According to ML-r2SCAN with HSE06 band edges, a B dopant on a C site (BC) in Sr3C4Te (Immm) (at the chemical potential limit most favorable to the defect) (remark: further charges may be stable) has a midgap formation energy of 0.87 eV.

According to ML-r2SCAN with HSE06 band edges, Mg on Lu's site in LuVO4 (I41/amd) (in the growth that favours it most) (remark: further charges may be stable) has a midgap formation energy of 1.25 eV.

According to ML-r2SCAN with HSE06 band edges, Li at an interstitial site (Li_i) in ReSbO6 (P2_1/m) (at the chemical potential limit most favorable to the defect) (remark: further charges may be stable) has a midgap formation energy of -0.76 eV.

According to ML-r2SCAN with HSE06 band edges, N at an interstitial site (N_i) in Ti3Bi4O12 (Pc) (at the chemical potential limit most favorable to the defect) (remark: further charges may be stable) has a midgap formation energy of 4.49 eV.

At the ML model of the study of a defect (r2SCAN+rVV10, against HSE06's band edges) level, a P dopant on a Si site (PSi) in CdAg2SiSe3S (Cm) (remark: further charges may be stable) shows a defect formation energy E_f (EF at midgap, most favorable chemical potentials) of 0.96 eV.

According to ML-r2SCAN+rVV10 with HSE06 band edges, a Cl dopant on a F site (ClF) in AgC6F5 (Cmcm) (at the chemical potential limit most favorable to the defect) (remark: further charges may be stable) has a midgap formation energy of 0.50 eV.

At the ML-r2SCAN+rVV10 with HSE06 band edges level, a Ho antisite on the Se site (HoSe) in Ho2SrSe4 (Fddd) (at the chemical potential limit most favorable to the defect) (remark: further charges may be stable) shows a midgap formation energy of 2.12 eV.

According to ML-r2SCAN+rVV10 with HSE06 band edges, a native K interstitial (K_i) in SnK2Te3 (C2/m) (at the chemical potential limit most favorable to the defect) (remark: further charges may be stable) has a midgap formation energy of 0.74 eV.